ML estimates for possibly hypothetical materials:

formula, space group, theory, remark, ω_max(Γ) [1/cm]
monoclinic Sm2ErGe6N11, No. 15, ML-DFT (r2SCAN), without LO-TO splitting, 899
LiBiPd2O4, P4/nmm, ML-DFT (r2SCAN), without LO-TO splitting, 624
monoclinic V3Fe4PO16, No. 12, ML-r²SCAN+U, without LO-TO splitting, 1025
monoclinic RbK2ZrTeBrF4, No. 15, ML-r²SCAN+rVV10, without LO-TO splitting, 511
monoclinic SiCO4, No. 11, ML-r²SCAN+D4, without LO-TO splitting, 1623
RbUSi2O7, P4/mbm, ML-r²SCAN+U, without LO-TO splitting, 1155
monoclinic Ba9VSi4Sn2As2O27, No. 12, ML-r²SCAN+U, without LO-TO splitting, 1018
triclinic Cs2KOsO6, No. 2, ML-DFT (r2SCAN), without LO-TO splitting, 879